Machine-learning estimates, not calculations

ML-estimated HSE06 gives substitutional barium on the gallium sublattice next to substitutional hafnium on the gallium sublattice in hexagonal GaN a E_B (neutral) of 2.8 eV.
ML-estimated HSE06 predicts that a complex of substitutional boron on the hafnium sublattice and a missing hafnium atom in monoclinic HfO2 (P21/c) has an energy released by the reaction B_Hf(-1) + v_Hf(-2) → B_Hf–v_Hf(-3) of 1.06 eV.